Learned estimates of DFT results for real and hypothetical materials.

According to ML-r²SCAN+rVV10, glassy Si0.97Mg0.03OxNy (N/(N+O) = 0.11) (remark: a learned potential made the glass) has a formation energy relative to the pure elements of -2.70 eV/atom.

At the ML-r²SCAN+rVV10 level, glassy Hf0.53Ti0.4Zr0.07OxNy (N/(N+O) = 0.28) (remark: a learned potential made the glass) shows a formation energy relative to the pure elements of -3.00 eV/atom.

At the ML-r²SCAN+rVV10 level, glassy Al0.91Zr0.09O1.545 (remark: a learned potential made the glass) shows a formation energy relative to the pure elements of -3.27 eV/atom.

At the ML-r²SCAN+rVV10 level, glassy HfO2-ZrO2-Y2O3 (37.9 mol% ZrO2 and 5.3 mol% Y2O3, balance HfO2) (remark: a learned potential made the glass) shows a formation energy relative to the pure elements of -3.73 eV/atom.